ML-DFT-r2SCAN gives orthorhombic LaY$_{3}$Fe$_{9}$Sn$_{3}$As$_{8}$ (space group Immm) a density of 6.99 g/cc.
ML-DFT-r2SCAN predicts that cubic Nb-Pt-Ga compound NbPt$_{4}$Ga$_{3}$ (space group Im$\bar{3}$m) has a density of 14.5 g/cc.
ML-r2SCAN+rVV10 gives trigonal Ga$_{2}$SiSe$_{4}$ (space group P$\bar{3}$m1) a density of 4.74 g/cc.
ML-r2SCAN+rVV10 predicts that monoclinic Ge$_{3}$I$_{4}$Br$_{2}$ (space group C2/m) has a density of 4.81 g/cc.